Approximate values: calculated results with some random noise added.

Turning to a MoS2/In2Se3-tet heterobilayer, the approximate r2SCAN+rVV10 with HSE06 band edges conduction band step from the bottom layer to the top layer amounts to about 0.09 eV.
The predicted conduction band step from the bottom layer to the top layer for a PtSTe/ZrS2 heterobilayer (remark: unreliable, as it has next to no gap), using approximate r2SCAN+rVV10 with HSE06 band edges, is about 1.12 eV.
Checked the approximate r2SCAN+rVV10 with HSE06 band edges conduction band step from the bottom layer to the top layer for a HfNI/ZrS3 heterobilayer and got about 0.91 eV.
The approximate r2SCAN+rVV10 with HSE06 band edges value of the conduction band step from the bottom layer to the top layer for a CdBr2/WSi2N4 heterobilayer is about -0.64 eV.
With the approximate r2SCAN+rVV10 with HSE06 band edges functional, the conduction band step from the bottom layer to the top layer for WTeSe on MoS2 works out to 0.35 eV.
When a SbI3/PbFI heterobilayer is treated with approximate r2SCAN+rVV10 with HSE06 band edges, the conduction band step from the bottom layer to the top layer is about -0.31 eV.
The approximate r2SCAN+rVV10 with HSE06 band edges prediction for the conduction band step from the bottom layer to the top layer of a PtTeSe/W0.75Mo0.25S2 heterobilayer is -1.0 eV.
The predicted conduction band step from the bottom layer to the top layer for a TeO2/phosphorene heterobilayer, using approximate r2SCAN+rVV10 with HSE06 band edges, is 1.4 eV.
If approximate r2SCAN+rVV10 with HSE06 band edges is used for a phosphorene/TiNBr heterobilayer (remark: unreliable, as it has next to no gap), the resulting conduction band step from the bottom layer to the top layer is 1.1 eV.
Approximate r2SCAN+rVV10 with HSE06 band edges | a GeBi2Te4/BiTeCl heterobilayer (remark: unreliable, as it has next to no gap) | conduction band step from the bottom layer to the top layer | about 0.5 eV
Using approximate r2SCAN+rVV10 with HSE06 band edges, we find that the conduction band step from the bottom layer to the top layer for a GaS/MgPSe3 heterobilayer is about 0.05 eV.
Using approximate r2SCAN+rVV10 with HSE06 band edges, we find that the conduction band step from the bottom layer to the top layer for a PtTeSe/W0.25Mo0.75S2 heterobilayer is about -0.24 eV.
Density functional theory with approximate r2SCAN+rVV10 with HSE06 band edges puts the conduction band step from the bottom layer to the top layer for a GaGeTe/PbI2 heterobilayer at 0.1 eV.
With approximate r2SCAN+rVV10 with HSE06 band edges, the conduction band step from the bottom layer to the top layer for a WS2/W0.5Mo0.5Se2 heterobilayer is -0.3 eV.
For the conduction band step from the bottom layer to the top layer of a W0.5Mo0.5Se2/MgAl2Se4 heterobilayer, approximate r2SCAN+rVV10 with HSE06 band edges yields about -0.32 eV.
Modelling a ZnPS3/arsenene heterobilayer with approximate r2SCAN+rVV10 with HSE06 band edges, one finds that the conduction band step from the bottom layer to the top layer is about 0.02 eV.
Approximate r2SCAN+rVV10 with HSE06 band edges puts the conduction band step from the bottom layer to the top layer for BiOI on HfS2 at about -0.24 eV.
Our approximate r2SCAN+rVV10 with HSE06 band edges estimate of the conduction band step from the bottom layer to the top layer for a Bi2Se3/In2Se3-oct heterobilayer is about -0.19 eV.
